Estimates, from a fitted model

Each compound, then its ML-estimated highest optical mode frequency [cm⁻¹]
BePSe$_3$: 650
HfSiTe$_4$ (Cmc2$_1$, orthorhombic): 370
Si$_{0.929}$Sc$_{0.071}$S$_{1.972}$H$_{0.016}$: 730
HoSeF: 340
Li2AlAu: 410
In$_2$Se$_{2.7}$Te$_{0.3}$: 240
YGeI: 270
VCrWO$_7$: 1000